silica (001) (I-42d)/high-temperature barium germanate (001) stack, lattice match 2 by ML-r2SCAN+rVV10 => shortest distance across 1.63 Å
Ba3 F4 Hg3 O18 Zr1 (space group R-3m, #166) by ML-DFT (r2SCAN) => electron mass (along c) 4.7 m_e
CaNiIrGa2 (space group I-4m2) by ML-DFT (r2SCAN) => rms Fermi velocity 5.71 ×10⁵ m/s
As1 Au1 Ca3 (space group P2_1/m, #11) by ML-r2SCAN+rVV10 => states at the Fermi level 0.383 per eV per atom